Q: What does ML-HSE06 + SOC give for GaSb/In0.5Al0.1875Ga0.3125As, (001) orientation, at the in-plane lattice constant of GaAs (remark: this method failed a lab check)?
A: The valence band offset E_v(first layer) − E_v(second layer) is 1.08 eV.

Task: estimate the ML-r2SCAN meta-GGA result for melt-quenched amorphous 46.2WO3-44TiO2-9.9Ta2O5 (mol%) (remark: a learned potential made the glass).
Answer: static dielectric constant 17.1

Q: What does ML-HSE06 hybrid DFT give for the (100) surface of orthorhombic Si3Sn2O10 in Cmm2, orthorhombic (from the bulk band edges)?
A: The valence band maximum below the vacuum level is 9.05 eV.

Task: estimate the ML-r²SCAN+rVV10 result for hexagonal Mn4Ni8OS11 in P63mc, hexagonal (temperature: 300).
Answer: isotope-pure κ_ph at T = 300 K, averaged over directions (BTE, r2SCAN) 3.4 W/m-K